Predictions of a model fitted to DFT for real and hypothetical materials (not calculations):

[an ML model of the study of adsorption in HSE06+D4 (starting from r2SCAN's structures)] ZrAs (space group Fm-3m), (100) surface: adsorption energy of H by HSE06+D4 = 0.34 eV
[ML-RPBE] BaCrS3 (space group P63/mmc), (0001) slab: adsorption energy of N by RPBE = 1.68 eV
[ML-RPBE] BiSi (space group P213), (100) surface: adsorption energy of C by RPBE = 3.51 eV
[an ML model of the study of adsorption in HSE06 (starting from r2SCAN's structures)] Ti2AgHg (space group P4mm), (0 0 1) slab: adsorption energy of OH by HSE06 = 0.47 eV
[an ML model of the study of adsorption in HSE06+D4 (starting from r2SCAN+rVV10's structures)] Ti3VC3N (space group R3m), (11-23) slab: adsorption energy of S by HSE06+D4 = -1.28 eV
[an ML model of the study of adsorption in HSE06 (starting from r2SCAN's structures)] BaRhAs (space group P213), (1 1 0) slab: adsorption energy of F by HSE06 = -2.08 eV
[ML-DFT-r2SCAN] Cs3PaSn2S6 (space group C2/m), (0 0 1) slab: adsorption energy of Cl by r2SCAN = -0.82 eV
[ML-RPBE] SnS2 (space group Fd-3m), (1 1 0) slab: adsorption energy of H by RPBE = -0.12 eV